{"compound": "CuSe2 on Ga2AsP(001)", "method": "ML-r2SCAN", "interface energy [J/m²]": 0.17}
{"compound": "La0.5Bi0.5ScO3/Ba0.5Pb0.5ZrO3 on K0.5Ag0.5TaO3(001)", "method": "an ML model of a dielectric-dependent hybrid + spin-orbit coupling", "remark": "this method failed a lab check", "hole barrier from the first layer into the second [eV]": 0.22}
{"compound": "intermetallic Fe15Ni18Rh3Au", "space_group": "R3m, #160", "method": "ML-r2SCAN", "predicted band gap [eV]": 0.00}
{"compound": "calcium copper phosphide (Ca4CuP3)", "space_group": "P4mm, #99", "method": "ML-r2SCAN", "predicted band gap [eV]": 0.60}
{"compound": "osmium zinc germanide (Os5ZnGe4)", "space_group": "P4/mmm, #123", "system": "(111) surface plane", "method": "ML-r2SCAN", "work function [eV]": 4.89}
{"compound": "cesium zirconium cadmium antimonide (Cs3Zr5CdSb7)", "space_group": "P-6m2, #187", "method": "ML-r2SCAN", "formation energy [eV per atom]": -0.67}
{"compound": "YNiBi", "space_group": "P42/mmc", "system": "(211) surface", "method": "ML-r2SCAN", "surface energy [J/m²]": 1.14}
{"compound": "scandium thallium fluoride (ScTl3F6)", "space_group": "Fmmm, #69", "method": "ML-r2SCAN", "electron effective mass [electron masses]": 0.62}